Output of a DFT surrogate for real and hypothetical materials (not simulated directly)

compound  space group  case  functional  remark  result
bilayer TaSe2 (group 160)  -  -  ML-r²SCAN+rVV10  this method failed a lab check  W<sub>sep</sub> 0.359 J/m^2
PaRbOS<sub>2</sub>  P2<sub>1</sub>/m  -  ML-DFT-r2SCAN  -  ε<sub>s</sub> 11.0
C2H6BaN8O4  C2/c  -  ML-r²SCAN+rVV10  -  bulk modulus B<sub>0</sub> 36.4 GPa
Sn  I4<sub>1</sub>/amd  dilute limit of Al doping  ML-DFT-r2SCAN  -  enthalpy of solution from the pure element 0.38 eV
Mn5Ge3O16  Cm  -  ML-r²SCAN+U  -  predicted band gap 2.01 eV
Pna2<sub>1</sub> LiB<sub>3</sub>O<sub>5</sub>(100) on R-3m NaN<sub>3</sub>(01-12)  -  -  ML-r²SCAN+rVV10 with HSE06 band edges  -  valence band offset ΔE<sub>v</sub> (positive if lower in the substrate) -2.32 eV
melt-quenched amorphous SiMgO<sub>x</sub> (Si:Mg = 96:4)  -  -  an ML model of a learned potential  -  volumetric mass density 2.19 g/cm³
β-AlGaO<sub>3</sub>/β-Al<sub>0.25</sub>In<sub>0.25</sub>Ga<sub>1.5</sub>O<sub>3</sub> heterojunction grown on β-Al<sub>1.5</sub>In<sub>0.25</sub>Ga<sub>0.25</sub>O<sub>3</sub>(010)  -  -  an ML model of a dielectric-dependent hybrid with spin–orbit coupling  this method failed a lab check  conduction band offset ΔE<sub>c</sub> (positive if lower in the first layer) -1.18 eV
P6<sub>3</sub>/mmc Al<sub>5</sub>C<sub>3</sub>N(0001)/Pnma YScO<sub>3</sub>(001) junction  -  -  ML-r²SCAN+rVV10  this method failed a lab check  ideal work of separation 1.37 J/m^2
melt-quenched amorphous Si–C–O–H (46 at.% Si, 26 at.% C, 4 at.% O and 24 at.% H, mass density 2.209 g cm⁻³)  -  -  ML-DFT-r2SCAN  a learned potential made the glass  static dielectric constant 9.1
Ge/Si<sub>0.75</sub>Ge<sub>0.21875</sub>Sn<sub>0.03125</sub> heterojunction grown on Ge<sub>0.9</sub>Sn<sub>0.1</sub>(001)  -  -  ML-HSE06 with spin–orbit coupling  this method failed a lab check  valence band offset ΔE<sub>v</sub> (positive if lower in the second layer) 0.35 eV
SiO<sub>2</sub>/HfO<sub>2</sub> (amorphous, oxide dipole layer with Ac/Bi = 75/25)  -  -  ML-DFT-r2SCAN  a learned potential made the glass; this method failed a lab check; the HfO2 is largely crystalline  threshold voltage shift ΔV<sub>th</sub> -0.742 V